Machine-learning estimates, not calculations

GaAs [F-43m], interstitial C atom, q = -1, zinc-blende
functional: ML-HSE06
migration barrier: 0.96 eV

tetragonal SrTiO3, As_Sr substitution next to a Cu_Ti substitution
functional: surrogate HSE06
remark: shallow levels aren't counted
thermodynamic charge transition level (-1/-2) from the valence band: 1.85 eV

diamond-cubic Ge [Fd-3m], extra Li atom between lattice sites adjacent to Bi on the Ge sublattice
functional: ML-estimated HSE06
binding energy for all-neutral constituents: 0.06 eV

m-HfO2, extra, interstitial N atom beside Sn at a Hf site
functional: estimated HSE06
binding energy for Sn_Hf(-2) + N_i(-3) → Sn_Hf–N_i(-5): -0.76 eV

cubic Sc2O3 [Ia-3], one F atom in place of a host O atom next to Fe at an interstitial site
functional: ML-HSE06
remark: shallow levels aren't counted
+4/+3 level relative to the VBM: 1.22 eV

diamond (C), one P atom in place of a host C atom directly beside a single Cr interstitial
functional: ML-HSE06
charge-conserving binding energy for P_C(+1) + Cr_i(0) → P_C–Cr_i(+1): 1.01 eV

bixbyite In2O3 [Ia-3], F on O's site next to interstitial K
functional: ML-predicted HSE06
complex binding energy for total charge +2: -0.3 eV

zircon, ZrSiO4, Fe substituting for Zr as a nearest neighbour of one In atom in place of a host Zr atom
functional: ML-estimated HSE06
stabilization energy of the pair in Fe_Zr(-1) + In_Zr(-1) → Fe_Zr–In_Zr(-2): -0.27 eV

Y3Al5O12, Ta interstitial in charge state +2, garnet
functional: ML-estimated r2SCAN
migration energy: 1.15 eV

wurtzite BeO, Hf on the Be site paired with an extra, interstitial H atom
functional: ML-HSE06
binding energy (positive if they attract) (Hf_Be(+2) + H_i(-1) → Hf_Be–H_i(+1)): 3.31 eV

wurtzite AlN, interstitial Be in the first coordination shell of an interstitial N atom
functional: estimated HSE06
remark: shallow levels aren't counted
transition level above valence band (+1/-1): 3.97 eV

β-Si3N4, nearest-neighbour pair of Ti occupying one Si site and the Zr_Si substitutional defect
functional: ML-HSE06
remark: shallow levels aren't counted
-2/-3 level, VBM-referenced: 5.52 eV

3C-SiC [F-43m], nearest-neighbor pair of antimony at a carbon site and bismuth in place of one silicon atom
functional: surrogate HSE06
reaction energy gain for Bi_Si(+1) + Sb_C(+1) + e⁻ → Bi_Si–Sb_C(+1): -0.75 eV

cuprite Cu2O, Sc atom occupying a Cu site next to Zn at a Cu site
functional: ML-predicted HSE06
binding energy of the complex formed via Sc_Cu(+1) + Zn_Cu(0) → Sc_Cu–Zn_Cu(+1): 0.56 eV

c-Si, complex of interstitial Mn and Ag substituting for Si at nearest-neighbour separation
functional: ML-HSE06
remark: shallow levels aren't counted
+1/0 charge-state transition energy above the VBM: 0.33 eV

AlAs [F-43m], migration of interstitial Co, zinc-blende, charge 0
functional: ML-estimated r2SCAN
long-range migration barrier: 0.43 eV

hafnon, HfSiO4, Te on O's site next to interstitial Co
functional: ML-estimated HSE06
binding energy (attraction positive) for Te_O(+3) + Co_i(+3) → Te_O–Co_i(+6): -1.97 eV

corundum (Al2O3), nearest-neighbor pair of interstitial Be and substitutional W on the Al sublattice
functional: ML-estimated HSE06
binding energy (positive if they attract) (W_Al(-1) + Be_i(0) → W_Al–Be_i(-1)): 1.91 eV

Y2O3, Se in interstitial configuration in charge state 0, bixbyite
functional: surrogate r2SCAN
migration barrier: 1.02 eV

bulk 2H-MoS2, S vacancy next to interstitial K
functional: ML-HSE06
energy lowering upon pairing, v_S(0) + K_i(+1) → v_S–K_i(+1): 0.39 eV

wurtzite ZnO, complex of C replacing a Zn atom and a Fe interstitial
functional: surrogate HSE06
binding energy of the complex formed via C_Zn(0) + Fe_i(0) → C_Zn–Fe_i(0): 1.98 eV

h-BN [P63/mmc], Na on B's site next to interstitial H
functional: estimated HSE06
remark: shallow levels aren't counted
thermodynamic +1/0 level above the valence band: 0.63 eV

cassiterite (SnO2), nearest-neighbor pair of S on the O site and a F atom occupying an O site
functional: ML-predicted HSE06
remark: shallow levels aren't counted
energy of the +5/+3 transition above the valence band top: 0.55 eV

ceria (CeO2), complex of an empty O lattice site and a vacant O site at nearest-neighbour separation
functional: ML-predicted HSE06
remark: shallow levels aren't counted
charge transition level (+3/+2) below the conduction band minimum: 1.01 eV

2H-WSe2 [P63/mmc], nearest-neighbor pair of Hf replacing a W atom and Ba at a W site
functional: ML-predicted HSE06
binding energy (positive if they attract) (between neutral defects): 1.19 eV

hexagonal La2O3, O vacancy directly beside interstitial Cl
functional: surrogate HSE06
remark: shallow levels aren't counted
transition level above valence band (0/-1): 4.47 eV

zinc-blende ZnTe, Hf on Zn's site next to Sb on Zn's site
functional: surrogate HSE06
binding energy (Fermi level at mid-gap): 0.38 eV

wurtzite GaN [P63mc], one Ni atom in an interstitial position next to an interstitial H atom
functional: estimated HSE06
binding energy (positive if they attract) (between neutral defects): 0.7 eV

β-Ga2O3, substitutional P on the O sublattice next to a Ti_Ga substitution
functional: ML-estimated HSE06
remark: shallow levels aren't counted
transition level for +4/+2 relative to the VBM: 1.5 eV

zinc-blende CdTe, nearest-neighbor pair of a Te_i interstitial and P substituting for Te
functional: estimated HSE06
binding energy of the -1 complex: 0.47 eV

quartz-type GeO2, Ag in interstitial configuration with charge 0
functional: estimated r2SCAN
migration enthalpy: 0.19 eV

cubic BAs [F-43m], F_i defect as a nearest neighbour of a single B vacancy
functional: ML-estimated HSE06
charge-conserving binding energy for v_B(0) + F_i(-1) → v_B–F_i(-1): 1.84 eV